Approximate values from a learned model for known or invented materials (not first-principles results).

ML-r²SCAN run on Ba4InGaPt2 (Cm) finished: imaginary part of the dielectric constant due to interband transitions at 1.25 eV = 19.0
ML-r²SCAN run on LaAgO3 (R-3c) finished: imaginary part of the dielectric constant due to interband transitions at 1.25 eV = 11.8
ML-r²SCAN run on Ba4Sr4As6Pt3 (I212121) finished: imaginary part of the dielectric constant due to interband transitions at 1.25 eV = 5.68
ML-r²SCAN run on La2Mg5Pd12 (R-3m) finished: imaginary part of the dielectric constant due to interband transitions at 1.25 eV = 28.8
ML-r²SCAN run on SrScAu4 (Fmmm) finished: imaginary part of the dielectric constant due to interband transitions at 1.25 eV = 16.8
ML-r²SCAN+rVV10 run on Se2SbPTe4 (P2/m) finished: imaginary part of the dielectric constant due to interband transitions at 1.25 eV = 48.8
ML-r²SCAN run on Nb8O3N2 (C2/m) finished: imaginary part of the dielectric constant due to interband transitions at 1.25 eV = 33.4
ML-r²SCAN run on Sn3PdO (Cmcm) finished: imaginary part of the dielectric constant due to interband transitions at 1.25 eV = 28.7